Surrogate-model predictions

β-Ga2O3 (C2/m), vacancy of O next to interstitial C by ML-estimated hybrid DFT (HSE06) -> complex binding energy ((V<sub>O</sub>-C<sub>i</sub>)<sup>••</sup> from V<sub>O</sub><sup>×</sup> + C<sub>i</sub><sup>••</sup>, isolated defects minus complex) 1.27 eV
zinc-blende CdTe, S<sub>Te</sub>-W<sub>Cd</sub> pair by ML-estimated hybrid DFT (HSE06) -> complex binding energy ((S<sub>Te</sub>-W<sub>Cd</sub>)<sup>×</sup> from S<sub>Te</sub><sup>×</sup> + W<sub>Cd</sub><sup>×</sup>, isolated defects minus complex) 0.23 eV
cubic diamond (C), S<sub>C</sub>-Co<sub>i</sub> pair by ML-estimated hybrid DFT (HSE06) -> complex binding energy ((S<sub>C</sub>-Co<sub>i</sub>)<sup>×</sup> from S<sub>C</sub><sup>×</sup> + Co<sub>i</sub><sup>×</sup>, isolated defects minus complex) 2.08 eV
wurtzite GaN (P63mc), Hf on Ga's site next to a vacancy of Ga by ML-hybrid DFT (HSE06) -> complex binding energy (Fermi energy at mid-gap, isolated defects minus complex) 1.26 eV
cubic AsGa, Al<sub>Ga</sub>-Cu<sub>Ga</sub> pair by surrogate hybrid DFT (HSE06) -> complex binding energy (neutral pair from neutral constituents, isolated defects minus complex) 0 eV
ferroelectric orthorhombic HfO<sub>2</sub>, Cu<sub>Hf</sub>-Na<sub>Hf</sub> pair by surrogate hybrid DFT (HSE06) -> complex binding energy (neutral pair from neutral constituents, isolated defects minus complex) 1.42 eV
hafnon (HfO<sub>4</sub>Si), Mn<sub>Si</sub>-V<sub>O</sub> pair by estimated hybrid DFT (HSE06) -> complex binding energy ((Mn<sub>Si</sub>-V<sub>O</sub>)<sup>••</sup> from Mn<sub>Si</sub><sup>×</sup> + V<sub>O</sub><sup>••</sup>, isolated defects minus complex) 1.09 eV
4H-CSi, Ga<sub>C</sub>-Be<sub>i</sub> pair by surrogate hybrid DFT (HSE06) -> complex binding energy ((Ga<sub>C</sub>-Be<sub>i</sub>)′ from Ga<sub>C</sub>′ + Be<sub>i</sub><sup>×</sup>, isolated defects minus complex) 0.43 eV
rutile SnO2 (P42/mnm), Al on Sn's site next to interstitial Cu by estimated hybrid DFT (HSE06) -> complex binding energy (neutral pair from neutral constituents, isolated defects minus complex) 3.03 eV
BN (F-43m), As on B's site next to F on N's site by ML-predicted hybrid DFT (HSE06) -> complex binding energy ((As<sub>B</sub>-F<sub>N</sub>)<sup>••</sup> from As<sub>B</sub><sup>•</sup> + F<sub>N</sub><sup>•</sup>, isolated defects minus complex) 2.2 eV
β-N<sub>4</sub>Si<sub>3</sub>, Ga<sub>Si</sub>-O<sub>i</sub> pair by estimated hybrid DFT (HSE06) -> complex binding energy (Fermi energy at the valence band edge, isolated defects minus complex) 0.63 eV
TeZn (F-43m), Cr<sub>i</sub>-O<sub>i</sub> pair by ML-hybrid DFT (HSE06) -> complex binding energy (Fermi energy at the valence band edge, isolated defects minus complex) 0.32 eV
zincite (OZn), Zr<sub>Zn</sub>-Zr<sub>Zn</sub> pair by estimated hybrid DFT (HSE06) -> complex binding energy ((Zr<sub>Zn</sub>-Zr<sub>Zn</sub>)<sup>••••</sup> from Zr<sub>Zn</sub><sup>••</sup> + Zr<sub>Zn</sub><sup>••</sup>, isolated defects minus complex) -1.62 eV
diamond-cubic Ge (Fd-3m), Al on Ge's site next to Zn on Ge's site by ML-hybrid DFT (HSE06) -> complex binding energy (neutral pair from neutral constituents, isolated defects minus complex) -0.13 eV
zinc-blende SeZn, P<sub>Se</sub>-V<sub>Zn</sub> pair by ML-estimated hybrid DFT (HSE06) -> complex binding energy ((P<sub>Se</sub>-V<sub>Zn</sub>)<sup>••</sup> from P<sub>Se</sub><sup>•</sup> + V<sub>Zn</sub><sup>•</sup>, isolated defects minus complex) 1.87 eV
Si2N2O (Cmc21), Te on O's site next to Zn on Si's site by ML-hybrid DFT (HSE06) -> complex binding energy (Fermi energy at the conduction band edge, isolated defects minus complex) -0.73 eV
diamond cubic Si (Fd-3m), Pt<sub>Si</sub>-Cu<sub>i</sub> pair by estimated hybrid DFT (HSE06) -> complex binding energy ((Pt<sub>Si</sub>-Cu<sub>i</sub>)<sup>•</sup> from Pt<sub>Si</sub><sup>×</sup> + Cu<sub>i</sub><sup>•</sup>, isolated defects minus complex) 0.49 eV
alpha-SnO (P4/nmm), Si on O's site next to a vacancy of O by ML-hybrid DFT (HSE06) -> complex binding energy ((Si<sub>O</sub>-V<sub>O</sub>)<sup>×</sup> from Si<sub>O</sub><sup>×</sup> + V<sub>O</sub><sup>×</sup>, isolated defects minus complex) 0.73 eV
2H-Se<sub>2</sub>W (P6<sub>3</sub>/mmc), N<sub>Se</sub>-Si<sub>W</sub> pair by estimated hybrid DFT (HSE06) -> complex binding energy (neutral pair from neutral constituents, isolated defects minus complex) 0.02 eV
rutile GeO2 (P42/mnm), In on Ge's site next to Sc on Ge's site by ML-hybrid DFT (HSE06) -> complex binding energy (neutral pair from neutral constituents, isolated defects minus complex) 0.61 eV
wurtzite AlN (P6<sub>3</sub>mc), Ga<sub>N</sub>-Zr<sub>Al</sub> pair by ML-hybrid DFT (HSE06) -> complex binding energy ((Ga<sub>N</sub>-Zr<sub>Al</sub>)′ from Ga<sub>N</sub>′′ + Zr<sub>Al</sub><sup>•</sup>, isolated defects minus complex) 2.09 eV
cubic InP (F-43m), N<sub>P</sub>-Cu<sub>i</sub> pair by ML-estimated hybrid DFT (HSE06) -> complex binding energy (neutral pair from neutral constituents, isolated defects minus complex) 0.12 eV
hexagonal La2O3 (P-3m1), vacancy of O next to interstitial Fe by surrogate hybrid DFT (HSE06) -> complex binding energy ((V<sub>O</sub>-Fe<sub>i</sub>)<sup>•••</sup> from V<sub>O</sub><sup>••</sup> + Fe<sub>i</sub><sup>•</sup>, isolated defects minus complex) 0.05 eV
bixbyite In<sub>2</sub>O<sub>3</sub> (Ia-3), H<sub>i</sub>-Na<sub>i</sub> pair by surrogate hybrid DFT (HSE06) -> complex binding energy (Fermi energy at mid-gap, isolated defects minus complex) -0.21 eV